Surrogate-model predictions

orthorhombic Sr3Sn2O7(100) with a cubic ScPt(110) overlayer / ML-estimated r²SCAN+rVV10 (remark: this method failed a lab check: work of separation) / W_sep 1.25 J/m^2
cubic ZrIr3(100) with an orthorhombic Cu3Sn(001) overlayer / ML-estimated r²SCAN+rVV10 / W_sep 3.89 J/m^2
orthorhombic Gd3GaO6(110) with a hexagonal Os(0001) overlayer / ML-estimated r²SCAN+rVV10 (remark: this method failed a lab check: work of separation) / W_sep 1.53 J/m^2
Fm-3m GeTe(110) on Fm-3m SrS(100) / ML-estimated r²SCAN+rVV10 / W_sep 0.39 J/m^2
tetragonal MnIr(101) with a cubic LaMg2(111) overlayer / ML-estimated r²SCAN+rVV10 / W_sep 2.8 J/m^2
Fm-3m Ir(110) on P6/mmm NbAu2(11-20) / ML-estimated r²SCAN+rVV10 / W_sep 5 J/m^2
rhombohedral LiNbO3(11-20) with a tetragonal NiF2(100) overlayer / ML-estimated r²SCAN+rVV10 / W_sep 1.99 J/m^2
cubic ScNiSb(100) with a cubic KHgF3(100) overlayer / ML-estimated r²SCAN+rVV10 / W_sep 3.01 J/m^2
R-3m Bi3Se4(0001) on P63/mmc Li3P(10-10) / ML-estimated r²SCAN+rVV10 (remark: this method failed a lab check: work of separation) / W_sep 0.28 J/m^2
film of Al(001) on NbSi2(11−21) / ML-estimated r²SCAN+rVV10 (remark: this method has passed no lab check, and failed one on pairs that react) / W_sep 2.58 J/m^2
P-421c Pd4Se(100) on P42/n Zr3Si(100) / ML-estimated r²SCAN+rVV10 / W_sep 4.92 J/m^2
cubic Cu3TaSe4(100) with a tetragonal CoPt(001) overlayer / ML-estimated r²SCAN+rVV10 (remark: this method failed a lab check: work of separation) / W_sep 1.87 J/m^2